Formula & Functional & Unrelaxed work of separation [J/m²] \\
\hline
single-layer Sb$_2$Te$_3$ on a Pd(100) electrode & ML-r²SCAN+rVV10 & 2.4 \\
single-layer GaTe on a NiAl(110) electrode & ML-r²SCAN+rVV10 & 0.5 \\
monolayer TiS3 on 1T-TaS2 & ML-r²SCAN+rVV10 & 0.3 \\
monolayer TiS3 on TaN(100) & ML-r²SCAN+rVV10 & 3.8 \\
single-layer MoTe$_2$ on an In(001) electrode & ML-r²SCAN+rVV10 & 0.4 \\
single-layer α-In$_2$Se$_3$ (tetrahedral In down) on a MoSi$_2$(110) electrode & ML-r²SCAN+rVV10 & 1.4 \\
monolayer PtS2 on Ta2Se & ML-r²SCAN+rVV10 & 0.4 \\
monolayer α-In2Se3 (tetrahedral In down) on Zr(0001) & ML-r²SCAN+rVV10 & 5.8 \\